{"compound": "MgGa2Te2Se2", "space_group": "No. 166", "system": "(0001) surface", "method": "ML-r²SCAN+rVV10", "ionization potential (IP) [eV]": 5.4}
{"compound": "NaTa0.25Sb0.75O3/LaAl0.75Lu0.25O3 heterostructure on LaGaO3(001)", "method": "an ML model of a dielectric-dependent hybrid + spin-orbit coupling", "remark": "this method failed a lab check", "VBM of the first layer relative to the second layer [eV]": -1.0}
{"compound": "Cr5Fe5O14", "space_group": "No. 1", "method": "ML-r²SCAN+rVV10", "bulk modulus B_0 [GPa]": 209}
{"compound": "NaPuF5", "space_group": "No. 2", "system": "(010) surface, from the bulk band edges", "method": "ML-HSE06", "ionization potential (IP) [eV]": 8.5}
{"compound": "Cs4BaHf2MgBe2O10", "space_group": "P-1", "system": "Sr on Cs's site", "method": "an ML model of the study of a defect (r²SCAN, against HSE06's band edges, with one trapped carrier's self-interaction removed)", "remark": "further charges may be stable", "formation energy of the defect with the Fermi level at mid-gap, under growth conditions that favour it [eV]": 0.1}
{"compound": "Ca9TiSi2O15", "space_group": "No. 87", "method": "ML-r2SCAN", "high-frequency dielectric constant ε_∞ (r2SCAN)": 3.4}
{"compound": "amorphous (Al2O3)0.351(PbO)0.649", "method": "ML-r²SCAN with HSE06's shift", "remark": "a learned potential made the glass; this method failed a lab check", "estimated E_Tauc [eV]": 3.3}
{"compound": "AlInGaBiSe6", "space_group": "Fdd2", "system": "at 300 K", "method": "ML-r²SCAN+rVV10", "monoisotopic lattice thermal conductivity [W/mK]": 0.8}
{"compound": "cubic ErAuSn(110) on top of fcc copper(111), lattice match 2", "method": "ML-r²SCAN+rVV10", "remark": "this method failed a lab check", "separation work [J m⁻²]": 2.7}
{"compound": "Pb in the Ti matrix (T = 700 K)", "method": "ML-r2SCAN", "grain-boundary segregation free energy ΔG_seg [eV]": -0.3}
{"compound": "amorphous Bi47Si33Te20", "method": "ML-r²SCAN with HSE06's shift", "remark": "a learned potential made the glass; this method failed a lab check", "estimated E_Tauc [eV]": 0.6}
{"compound": "Sc3Cu3Sb4", "space_group": "No. 220", "system": "Cu-on-Sb antisite (CuSb)", "method": "ML-HSE06", "remark": "further charges may be stable", "(0/−1) CTL above the VBM [eV]": 0.2}
{"compound": "Ti", "space_group": "No. 229", "system": "dilute Hf impurity", "method": "ML-r2SCAN", "solution energy relative to the elemental solute [eV]": 0.3}
{"compound": "PbFCl-type NdSF(001) on top of hexagonal gallium nitride (10-10)", "method": "ML-r²SCAN+rVV10", "remark": "this method failed a lab check", "separation work [J m⁻²]": 1.1}
{"compound": "MAX-phase Ti2AlN(0001)/cubic lead sulfide (100) stack", "method": "ML-r²SCAN+rVV10 with HSE06 band edges", "remark": "this method failed a lab check", "electron Schottky barrier [eV]": 0.2}
{"compound": "MnCdAlS3", "space_group": "No. 8", "method": "ML-r2SCAN", "mean κ_lat at 300 K with no phonon–isotope scattering (r2SCAN phonon BTE) [W/mK]": 6}
{"compound": "MgZnInSbTe2", "space_group": "Cc", "method": "ML-r²SCAN+rVV10", "heat of formation [eV atom⁻¹]": -0.5}
{"compound": "amorphous Sb54Mg35Ta11 oxynitride with 25% N", "method": "ML-r2SCAN", "remark": "a learned potential made the glass", "formation energy [eV atom⁻¹]": -1.8}
{"compound": "bilayer ZrPTe3", "method": "ML-r²SCAN+rVV10", "remark": "this method failed a lab check", "interfacial work of separation [J m⁻²]": 0.31}
{"compound": "Zr3Ta4W2C8", "space_group": "No. 217", "system": "(321) surface", "method": "ML-r2SCAN", "surface energy γ [J m⁻²]": 2.5}
{"compound": "Ti3Mg2C", "space_group": "No. 213", "system": "Mg diffusion via vacancies, path: the easiest", "method": "ML-r²SCAN on a learned potential's paths", "diffusion energy barrier [eV]": 0.5}
{"compound": "Ga2BaO4", "space_group": "Ama2", "method": "ML-r2SCAN", "ε_∞": 3.2}
{"compound": "Al0.125Ga0.875P/In0.3125Ga0.6875P on InP(110)", "method": "ML-HSE06 + spin-orbit coupling", "remark": "this method failed a lab check", "VBM of the first layer relative to the second layer [eV]": 0.0}
{"compound": "Mg5TeSe2S2", "space_group": "Pca21", "method": "ML-r²SCAN+rVV10", "mean κ_lat at 300 K with no phonon–isotope scattering (r2SCAN phonon BTE) [W/mK]": 8}
{"compound": "PtS", "space_group": "No. 84", "system": "S monovacancy (VS)", "method": "ML-HSE06", "remark": "further charges may be stable", "(+1/0) CTL above the VBM [eV]": 0.6}
{"compound": "amorphous (ZrO2)0.658(Al2O3)0.262(Ta2O5)0.081", "method": "ML-r²SCAN+rVV10", "remark": "a learned potential made the glass", "elastic modulus [GPa]": 139}
{"compound": "amorphous Ga11As47Se10S32", "method": "an ML model of a learned potential", "density (d) [g/cm³]": 3.8}
{"compound": "In0.375Ga0.625As0.4375Sb0.5625/ZnTe on In0.8125Al0.1875As(001)", "method": "ML-HSE06 + spin-orbit coupling", "remark": "this method failed a lab check", "CBM of the second layer relative to the first layer [eV]": 1.1}
{"compound": "amorphous Hf88Mg12 oxynitride with 21% N", "method": "ML-r2SCAN", "remark": "a learned potential made the glass", "ε_s": 21}
{"compound": "Mg2V(PO4)(P2O7)", "space_group": "No. 14", "method": "ML-r²SCAN+U", "electron effective mass m* [mₑ]": 32}
{"compound": "Y4Sc2O9", "space_group": "C2/m", "system": "Sc vacancy", "method": "ML-HSE06", "remark": "further charges may be stable", "(0/−1) CTL above the VBM [eV]": 1.4}
{"compound": "antifluorite diiridium phosphide (111)/rhombohedral bismuth telluride (0001) stack", "method": "ML-r²SCAN+rVV10 with HSE06 band edges", "remark": "this method failed a lab check", "electron Schottky barrier [eV]": -0.6}